Ag₁₆Ba₂Sr₄Ti₁₅ (space group P6₃mc) by ML-r²SCAN -> ρλ 39.7 ×10⁻¹⁶ Ω m²